Output of a DFT surrogate for known or invented materials.

* NaBa3Lu(PO4)3F (#147): ML-r2SCAN hole mass (in the ab plane) 13.8 m_e
* Rb4UO5 (#87): ML-r2SCAN hole mass (in the ab plane) 6.6 m_e